Estimates for ideal, clean interfaces

Within estimated r2SCAN+rVV10, Cmcm VB(010) on Pbca PdSe2(001) (remark: this method failed a lab check: work of separation) is found to have a work of separation per unit area of 2.99 J/m². BiO₂(111) [C2/c] on a SiO₂(110) [I-42d] substrate was studied in estimated r2SCAN+rVV10, where its work of separation per unit area equals 2.17 J/m². Tl(0001) on Ta-ended Ta2N(10−11) (ε-Fe2N structure) was studied in estimated r2SCAN+rVV10 (remark: this method has passed no lab check, and failed one on pairs that react), where its interface separation energy equals 2.4 J/m². Sn(100) [I4₁/amd] on an AuSn₄(001) [Ccce] substrate was studied in estimated r2SCAN+rVV10, where its work of separation per unit area equals 1.01 J/m². Within estimated r2SCAN+rVV10, ZnF₂(100) [P4₂/mnm] on an AlGaAs₂(112) [P-4m2] [zincblende (110)] substrate is found to have a work of separation per unit area of 1.17 J/m². Within estimated r2SCAN+rVV10, P-6m2 WC(10-10) on I4mm Pb2ZrTiO6(110) [perovskite (100)] (remark: this method failed a lab check: work of separation) is found to have a work of separation per unit area of 1.4 J/m². Within estimated r2SCAN+rVV10, Pnma Ni2Ge(001) on Pnnm FeP2(010) (remark: this method failed a lab check: work of separation) is found to have a work of separation per unit area of 3.38 J/m². Within estimated r2SCAN+rVV10, V₃Sb(100) [Pm-3n] on a NaN₃(11-20) [R-3m] substrate (remark: this method failed a lab check: work of separation) is found to have a work of separation per unit area of 0.95 J/m².